Machine-learning estimates, not calculations

Q: What does surrogate r²SCAN+rVV10 give for the TaN(10-10) (P-6m2)/tetragonal NbPd3(001) interface?
A: The work of separation is 3.2 J/m².